Properties predicted by machine learning for materials that may not exist (not calculations).

* CaCuS$_2$ (space group P2/m): ML-HSE06 estimated band gap E$_g$ 0.00 eV
* CuYO3 (space group Cmcm): ML-HSE06 estimated band gap E$_g$ 1.75 eV
* MnSnAs (space group Fmmm): ML-HSE06 estimated band gap E$_g$ 0.00 eV
* Nb$_3$AsO$_6$ (space group P-1): ML-HSE06+D3 estimated band gap E$_g$ 0.80 eV